Properties predicted by machine learning for real and hypothetical materials:

ML-r2SCAN+rVV10 run on rhombohedral Bi3Se4(0001)/rhombohedral alumina(01-12) junction, lattice match 2 (remark: this method failed a lab check) finished: work of separation = 0.4 J/m²
ML-r2SCAN+rVV10 run on cubic sodium fluoride (100)/tetragonal yttrium disilicide (001) junction (remark: this method failed a lab check) finished: work of separation = 0.3 J/m²
ML-r2SCAN+rVV10 run on P63/mmc AuSn(10-10) on I4/mmm Sr2TiO4(001) (remark: this method failed a lab check) finished: work of separation = 0.7 J/m²
ML-r2SCAN+rVV10 run on Pm-3m FeCo(110) on Fd-3m Ge(100), fit 3 (remark: this method failed a lab check) finished: work of separation = 2.7 J/m²